Properties predicted by machine learning for possibly hypothetical materials

GaAs0.375Sb0.625/Si heterostructure on a (001) Si0.5625Ge0.4375 substrate
functional: ML-HSE06 + SOC
remark: this method failed a lab check
hole barrier from GaAs0.375Sb0.625 into Si: 1.0 eV

interface between Hf2Au and c-BN(001)
functional: ML-r²SCAN with HSE06 band edges
remark: this method failed a lab check
electron injection barrier: 2.9 eV

ErPt3 on c-BN(110)
functional: ML-DFT-r2SCAN
interfacial energy γ: 3.5 J/m²

amorphous Ge68Al13S12Ga7 oxide
functional: ML-DFT-r2SCAN
remark: a learned potential made the glass
ε(0): 6.0

Cs4PbO4 [P21/c]
functional: ML-r²SCAN+rVV10
static εr: 10

melt-quenched amorphous Si-Sc-La-O-N (cation ratio Si:Sc:La = 56:22:22, N/(N+O) = 0.27)
functional: ML-DFT-HSE06
remark: a learned potential made the glass
estimated energy gap including band tails: 4.4 eV

KPuO2(AsO4) [P-1]
functional: ML-DFT-r2SCAN
estimated E_gap: 1.5 eV

Ti7V(CO3)16(-112) surface [P-1], from the bulk band edges
functional: ML-DFT-HSE06
ionization potential: 7.9 eV

Zr5AlSn2N [C2/c]
functional: ML-DFT-r2SCAN
compression modulus: 126 GPa

LiPCl6 [F-43m]
functional: ML-r²SCAN+rVV10
CBM effective mass: 0.7 m_e

amorphous Hf58Fe30Se12 oxide
functional: ML-r²SCAN+rVV10
remark: a learned potential made the glass
modulus of elasticity: 116 GPa

MgZnAg4Sn2 [P-31m]
functional: ML-DFT-r2SCAN
compression modulus: 75 GPa

MgSiAsP [Cc], dysprosium incorporated on the magnesium sublattice (DyMg)
functional: ML-DFT-HSE06
remark: further charges may be stable; 4f levels left out
transition level ε(+/0) measured from the VBM: 1.8 eV

LaGa2 on InAlAs2(110)
functional: ML-r²SCAN with HSE06 band edges
remark: this method failed a lab check
electron injection barrier: 0.4 eV

Ba10Ca8Mg3Cr [P4/mbm]
functional: ML-DFT-r2SCAN
estimated E_gap: 0.0 eV

Sc2Ag3Te3Se9 [P-4m2], (114) surface
functional: an ML model of the study of adsorption in HSE06+D4 (starting from r²SCAN's structures)
ΔE_ads(CO) at the HSE06-D4 level: -0.6 eV

P-4m2 InGaP2(100) [zincblende (110)]/I41/a AgTcO4(001)
functional: ML-r²SCAN+rVV10 with HSE06 band edges
hole barrier from InGaP2 into AgTcO4: 2.0 eV

P4/mmm MnAl(201)/Fm-3m SrTe(100) junction, lattice match 2
functional: ML-r²SCAN+rVV10
remark: this method failed a lab check
work of separation: 0.8 J/m²

Th4Co7Ge6(100) surface [Im-3m]
functional: ML-DFT-r2SCAN
γ_surf: 1.5 J/m²

MgSrPtO4 [Cm]
functional: ML-DFT-HSE06
ion-clamped dielectric constant: 4.5

Fe6Ga2B [P63mc]
functional: ML-DFT-r2SCAN
heat of formation: -0.1 eV/atom

Mg(H2PO2)2 [C2/c], for T = 300 K
functional: ML-r²SCAN+rVV10
κ_lat without phonon-isotope scattering: 4 W/(m·K)

Na2AgMgF6 [P1]
functional: ML-DFT-r2SCAN
heat of formation: -2.7 eV/atom

TlCr3In2S9 [P-42m], at 300 K
functional: ML-r²SCAN+rVV10
κ_lat without phonon-isotope scattering: 4 W/(m·K)

Na2BeSiO4 [Pca21]
functional: ML-DFT-r2SCAN
CBM effective mass: 0.5 m_e

P63mc GaN(10-10)/Fm-3m Li2O(111)
functional: ML-r²SCAN+rVV10 with HSE06 band edges
hole barrier from GaN into Li2O: 1.0 eV

ordered Hg0.5Zn0.5S [P-4m2]
functional: ML-r²SCAN+rVV10
shear modulus: 22 GPa

AgNO2 [Imm2], Ag migration by the interstitial mechanism, charge: 2, path: the easiest
functional: ML-r²SCAN on a learned potential's paths
barrier height for migration: 0.2 eV

RbAuC2 [P4/mmm], Au–Rb antisite pair, charge: 0
functional: ML-DFT-r2SCAN
total energy change on exchanging the positions of two nearby atoms: 3.8 eV

Co6Pd3B [P63/mmc]
functional: ML-DFT-r2SCAN
ρ(300 K): 14 uOhm cm

Na3CeZr2S6(110) surface [C2/m]
functional: an ML model of the study of adsorption in HSE06 (starting from r²SCAN's structures)
ΔE_O* (HSE06): -1.1 eV

Zn3Hg2Se5 [I-4m2]
functional: ML-DFT-r2SCAN
shear modulus: 21 GPa